Q: What does ML-r2SCAN+rVV10 give for trigonal Nd₂O₂S(0001) covered by rhombohedral SrCN₂(01-12), fit 2 (remark: this method failed a lab check)?
A: The separation work is 0.83 J m-2.